intermetallic ScZr₁₂Al₃ in #123
functional: ML-r2SCAN
R(550 nm): 57.2 %